Values estimated by a neural network (not first-principles results):

Crystal  Space group  Method  Result
BCuN$_2$  #122  ML-DFT (r2SCAN)  absolute value of the hydrostatic piezoelectric modulus d$_h$ 0.0 pC/N
B$_6$O$_{18}$Ra$_6$RhY  #148  ML-DFT (r2SCAN)  effective longitudinal optical phonon frequency 44 meV